## GaSc$_{3}$O$_{6}$ (space group Ia-3)
ML-r2SCAN+rVV10 results
average volume per atom: 11.2 Å³/atom

## Na4Co5Ge3O16 (space group P2)
ML-r2SCAN+U results
average volume per atom: 10.7 Å³/atom

## InHg$_{2}$AgSe$_{4}$ (space group I-42m)
ML-r2SCAN+rVV10 results
average volume per atom: 28.3 Å³/atom

## Cu7Zn2Al (space group Amm2)
ML-DFT-r2SCAN results
average volume per atom: 12.2 Å³/atom

## Cu3Mg3Li2 (space group Pmmm)
ML-DFT-r2SCAN results
average volume per atom: 14.9 Å³/atom

## Mg$_{8}$Ta$_{7}$S$_{8}$ (space group P3m1)
ML-DFT-r2SCAN results
average volume per atom: 18.2 Å³/atom

## InCs$_{3}$Sb$_{2}$ (space group C2/m)
ML-DFT-r2SCAN results
average volume per atom: 49.1 Å³/atom

## GaPtNi$_{6}$ (space group I4/mmm)
ML-DFT-r2SCAN results
average volume per atom: 11.5 Å³/atom

## Ca2InBi2 (space group Pnc2)
ML-r2SCAN+rVV10 results
average volume per atom: 31.3 Å³/atom

## Rb2BrSnI6 (space group P-1)
ML-r2SCAN+rVV10 results
average volume per atom: 43.4 Å³/atom

## IrGa$_{2}$MgC (space group P4/mmm)
ML-DFT-r2SCAN results
average volume per atom: 14.8 Å³/atom

## AgCsF$_{6}$ (space group Pa-3)
ML-DFT-r2SCAN results
average volume per atom: 17.9 Å³/atom